## orthorhombic Zr2Hf6Ba4O17 in Cmm2, orthorhombic, calculated at 300 K
ML-DFT (r2SCAN) results
frequency ω at which the normalized cumulative κL reaches 50%: 58.1 cm^-1